Surrogate-model predictions

Calculations on Cmcm TiSi2(010) on Pnma Pt2Ge3(201) with ML-predicted r2SCAN+rVV10 yield an ideal work of separation (W$_{sep}$) of 2.8 J m⁻². Calculations on LaTe(100) deposited on YB$_2$(10$\bar{1}$1) with ML-predicted r2SCAN+rVV10 yield an ideal work of separation (W$_{sep}$) of 1.2 J m⁻². Calculations on TmAu(111) deposited on NiSi(001) with ML-predicted r2SCAN+rVV10 yield an ideal work of separation (W$_{sep}$) of 3.1 J m⁻². With ML-predicted r2SCAN+rVV10, we obtain for P42/mnm IrO2(100) on Fm-3m Ir2P(110) an ideal work of separation (W$_{sep}$) of 2.6 J m⁻². With ML-predicted r2SCAN+rVV10, we obtain for ZrAl$_3$(101) deposited on Zr$_5$Al$_3$C(10$\bar{1}$1) an ideal work of separation (W$_{sep}$) of 3.2 J m⁻². With ML-predicted r2SCAN+rVV10, we obtain for a Zr(0001)/C54-structured TiSi$_2$(111) stack (remark: this method has passed no lab check, and failed one on pairs that react) a separation work of 3.7 J m⁻². With ML-predicted r2SCAN+rVV10, we obtain for a Sn(100)/B-terminated YB$_2$(0001) stack (remark: this method has passed no lab check, and failed one on pairs that react) a separation work of 2.5 J m⁻². Calculations on MnTiO$_3$(01$\bar{1}$2) deposited on MgGeP$_2$(100) with ML-predicted r2SCAN+rVV10 yield an ideal work of separation (W$_{sep}$) of 1 J m⁻². Calculations on NaBr(100) deposited on KAs(001) with ML-predicted r2SCAN+rVV10 yield an ideal work of separation (W$_{sep}$) of 0.3 J m⁻². Calculations on ZrSe$_3$(001) deposited on cubic CdSe(110) with ML-predicted r2SCAN+rVV10 yield an ideal work of separation (W$_{sep}$) of 0.2 J m⁻². Calculations on CaGeN$_2$(001) deposited on ZnAl$_2$O$_4$(100) with ML-predicted r2SCAN+rVV10 yield an ideal work of separation (W$_{sep}$) of 3.3 J m⁻². With ML-predicted r2SCAN+rVV10, we obtain for TiGe$_2$(111) deposited on TeO$_2$(100) (remark: this method failed a lab check: work of separation) an ideal work of separation (W$_{sep}$) of 0.5 J m⁻².